Learned estimates of DFT results

- LiOH·H₂O (space group No. 61): ML-r²SCAN+rVV10 (remark: without LO-TO splitting) highest-frequency Γ mode without LO–TO splitting 3737 cm⁻¹
- SnHf₃O₄F₆ (space group No. 225): ML-r2SCAN (remark: without LO-TO splitting) highest-frequency Γ mode without LO–TO splitting 687 cm⁻¹